Formula; Space group; Case; Theory; Remark; Result
GaSb0.6875As0.3125/Ga0.75In0.25As heterojunction on a (001) InAs0.375P0.625 substrate; -; -; ML-HSE06+SOC; this method failed a lab check; conduction band offset ΔE_c (positive if lower in GaAs0.3125Sb0.6875) -0.49 eV
Ca2GeBi2O8; P-1; at 300 kelvin; ML-r2SCAN; -; lattice thermal conductivity κ_pure of isotopically pure material 1.77 W/(m·K)
BeSnN2 (beryllium tin nitride); Pna2_1; -; ML-r2SCAN; -; ε_elec from r2SCAN 6.03
Sr8Sb5Te; I-4; -; ML-HSE06; -; estimated band gap 0.00 eV
Ga2SeS; P-3m1; S migration by the vacancy mechanism, charge: -2, path: the easiest; ML-r2SCAN+rVV10 on a learned potential's paths; -; activation energy for migration 1.44 eV
NaK2YSb2 (sodium potassium yttrium antimonide); P-3m1; -; ML-r2SCAN; -; m_e* 0.74 mₑ
amorphous SiO2/HfO2 with a mixed-oxide dipole layer (50% Nd, 50% Sm); -; -; ML-r2SCAN; "a learned potential made the glass; this method failed a lab check; the HfO2 is largely crystalline"; shift in threshold voltage -0.547 V
Ru2Si(100)/zinc fluoride (100), lattice match 2; -; -; ML-r2SCAN+rVV10 with HSE06 band edges; this method failed a lab check; E_c − E_F at the interface 1.68 eV
Mg2NiMo2 intermetallic; I4/mmm; (107)-oriented surface; ML-r2SCAN; -; work function φ 4.00 eV
Ba3Au3In8 intermetallic; C2/m; (20-1)-oriented surface; ML-r2SCAN; -; work function φ 3.31 eV
fcc In; -; single iron impurity atom; ML-r2SCAN; -; ΔH_sol (elemental solute reference) 1.39 eV
amorphous SiO2/HfO2 with a mixed-oxide dipole layer (50% Nb, 50% Sc); -; -; ML-r2SCAN; "a learned potential made the glass; this method failed a lab check; the HfO2 is largely crystalline"; shift in threshold voltage -0.110 V
AuCu3 on diamond(001); -; -; ML-r2SCAN; -; interfacial energy per unit area (γ_int) 4.44 J/m²
Zn0.5625Cd0.4375S0.5625Te0.4375/InAs0.1875P0.8125 on InP(001); -; -; ML-HSE06+SOC; this method failed a lab check; conduction band offset ΔE_c (positive if lower in Zn0.5625Cd0.4375S0.5625Te0.4375) -0.36 eV
PdZr–a-ZrO2 interface; -; -; ML-r2SCAN; a learned potential made the glass; unrelaxed work of adhesion 3.51 J/m²
Sr3In8Ge3 (strontium indium germanide); Pnnm; neutral In vacancy defect (Vac_{In}), in the indium-rich limit; ML-r2SCAN; -; ΔE_f 0.29 eV
Al0.5Ga0.5As0.0625Sb0.9375/GaSb0.9375As0.0625 heterojunction on a (001) AlP0.1875Sb0.8125 substrate; -; -; ML-HSE06+SOC; this method failed a lab check; valence band offset ΔE_v (positive if lower in GaAs0.0625Sb0.9375) -0.22 eV
Ca3B2N4; Immm; -; ML-r2SCAN; -; ΔE_f -1.30 eV per atom
Y5Tc2O12; C2/m; N on O's site; ML-PBE0; further charges may be stable; trap level E_t − E_v (0/1-) 0.97 eV
amorphous silicon lithium boron oxide (Li/(Si+Li+B) = 0.23, B/(Si+Li+B) = 0.15); -; -; ML-r2SCAN with HSE06's shift; "a learned potential made the glass; this method failed a lab check"; estimated Tauc-plot optical bandgap 7.24 eV
a-Te-Sb-As-S (28 at.% Sb, 26 at.% As and 11 at.% S, balance Te); -; -; ML-r2SCAN+rVV10; a learned potential made the glass; gravimetric density 5.39 g/cm³
Pd; Fm-3m; dilute Ba solute; ML-r2SCAN; -; ΔH_sol (elemental solute reference) 0.56 eV
CsSbS2; C2/c; (041) surface; ML-r2SCAN+rVV10; -; specific surface energy 0.24 J/m²
crystalline CuIr–a-HfSiO4 interface, with 7 O/nm² at the interface; -; -; ML-r2SCAN; a learned potential made the glass; unrelaxed work of adhesion 1.10 J/m²